# A fitted model's guesses for real and hypothetical materials (not calculations)

crystal; space group; case; method; remark; result
Tb4Pt3Zn; Pmm2; -; ML-r²SCAN; -; ħω_p 3.8 eV
hexagonal Mg3Sc9Sn4Ir2; P-62m; -; ML-r²SCAN; -; predicted band gap 0.0 eV
orthorhombic Hf4SiN4; Immm; -; ML-r²SCAN; -; predicted band gap 0.0 eV
Fm-3m RbCl(110) on F-43m InP(100); -; -; ML-r2SCAN+rVV10 with HSE06 band edges; -; valence-band edge of RbCl above that of InP -3.2 eV
CoB(001) [Pnma]/Te4O9(0001) [R-3] interface; -; -; ML-r2SCAN+rVV10 with HSE06 band edges; this method failed a lab check; Schottky barrier to the conduction band 0.8 eV
a-As14Se78S8 (at.%); -; -; ML-r2SCAN+D3; a learned potential made the glass; form. energy 0.1 eV atom⁻¹
Hf5NbN4; C2/m; -; ML-r²SCAN; -; ħω_p 3.4 eV
Cs2La3Bi9O19; P6/mmm; (30-31) surface, from the bulk band edges; ML-r2SCAN+U; -; ionization potential 4.6 eV
trigonal Rb3AgRu2O8; P-3m1; point defect v_O^×, O-rich; ML-r2SCANh; -; E_f 1.9 eV
Be2Si2As3P; C2; O on P's site; ML-r2SCAN with HSE06 band edges; further charges may be stable; (+1/0) thermodynamic transition level above the valence band edge 0.8 eV
FeSn6(001) [Cmcm] covered by TaIr3(111) [Pm-3m]; -; -; ML-r2SCAN+rVV10; this method failed a lab check; interfacial work of separation 3.0 J/m2
a-HfO2–ZrO2 (80 mol% HfO2, 20 mol% ZrO2); -; -; ML-r2SCAN with HSE06's shift; "a learned potential made the glass; this method failed a lab check"; predicted Tauc gap 5.3 eV